Values estimated by a neural network for known or invented materials:

Q: What does ML-r²SCAN give for H$_{3}$Pd$_{3}$Pt$_{7}$Sb$_{3}$SrTi$_{6}$ (No. 122)?
A: The hole effective mass m$_{p}$* is 2.0 m₀.